Machine-learning estimates, not calculations

surrogate HSE06 gives W in interstitial configuration in charge state +3 in monoclinic ZrO2 an energy barrier for diffusion (excluding formation) of 2.71 eV.
ML-HSE06 predicts that Nb atom at an interstitial site with charge +1 in Ge (diamond-cubic) has a migration barrier of 1.35 eV.
estimated HSE06 predicts that P in interstitial configuration in charge state +3 in Cu2O (cuprite) has a migration barrier of 1.11 eV.
surrogate DFT (r2SCAN) predicts that migration of the vanadium interstitial in zinc-blende ZnTe (q=+2) has a migration barrier of 0.88 eV.